These calculated values have been blurred a little, so none is exact

α-Al2O3, C atom occupying an Al site paired with a Ca_Al substitution by approximate HSE06 -> complex binding energy with E_F at the valence band's top -0.05 eV
MgO in Fm-3m, -3 state of Li substituting Mg and migrating via a Mg vacancy, rock-salt by approximate r2SCAN (remark: The guest and the vacancy have formal charges of one sign, so they may repel, and be kept together only by the definition) -> migration barrier (in all three dimensions) 1.24 eV
CdTe in F-43m, diffusing Ru interstitials, q = 0, zinc-blende, unpaired electrons: 2 by approximate r2SCAN (remark: The search reached its limit of time before it had tried every likely hop, so a lower path is likelier than usual) -> rate-limiting migration barrier (in all three dimensions) 0.24 eV
zinc-blende GaAs, nearest-neighbor pair of substitutional tellurium on the arsenic sublattice and oxygen replacing an arsenic atom by approximate HSE06 (remark: the host may rearrange around O_As–Te_As(0)) -> binding energy at E_F = mid-gap 0.2 eV
3C-SiC, -1 state of Sn_Si with a neighbouring V_Si, unpaired electrons: 1 by approximate r2SCAN (remark: The final single points moved r2SCAN's barrier by -0.13 eV, so it depends on the k-points, or on which electronic state a run finds; At the lowest form or the saddle a carrier is only weakly bound, and spreads over much of the supercell) -> migration barrier (in all three dimensions) 4.03 eV
rutile SnO2 in P42/mnm, In replacing a Sn atom beside a Ga atom occupying a Sn site by approximate HSE06 -> ε(-1/-2) − E_V 1.14 eV
HfZrO4 in Pc, F_O substitution paired with substitutional Ti on the Hf sublattice, an ordered alloy by approximate HSE06 (remark: the host may rearrange around Ti_Hf(+2)) -> binding energy (positive if they attract) (Fermi level at the host's own trapped hole's level) -0.17 eV
monoclinic HfO2, Si on Hf's site next to Si on Hf's site by approximate HSE06 -> position of the 0/-2 level above the VBM 4.71 eV
wurtzite GaN, vacant N site beside a Fe_Ga substitution by approximate HSE06 -> transition level above valence band (0/-1) 2.5 eV
hafnon, HfSiO4, diffusing Ar interstitials in the 0 charge state by approximate r2SCAN -> migration barrier (along [0 0 1]) 0.12 eV
InGaZnO4, Mg interstitial in the +2 charge state, ordered crystalline by approximate r2SCAN -> migration barrier (along [0 1 0]) 1.07 eV
TaC, O on the C site paired with a C vacancy, rock-salt by approximate r2SCAN -> diffusion barrier (in all three dimensions) 3.16 eV
monoclinic ZrO2, nearest-neighbour configuration of the Zr monovacancy and the F-on-O substitution by approximate HSE06 (remark: the host may rearrange around F_O–v_Zr(0); F_O–v_Zr can rearrange into a lower defect; the host may rearrange around v_Zr(-1); v_Zr can rearrange into a lower defect) -> energy released by the reaction F_O(+1) + v_Zr(-1) → F_O–v_Zr(0) 1.03 eV
bixbyite In2O3 in Ia-3, substitutional zirconium on the indium sublattice next to zirconium on the indium site by approximate HSE06 -> binding energy evaluated at mid-gap 0.05 eV
diamond cubic Si, Sb on Si's site next to interstitial Cl by approximate HSE06 (remark: Sb_Si–Cl_i(+2) is lower with its parts further apart) -> ε(+2/0) − E_V 0.88 eV
AlAs, interstitial Ti atom in the +1 charge state, zinc-blende, unpaired electrons: 3 by approximate r2SCAN -> migration barrier (in all three dimensions) 1.99 eV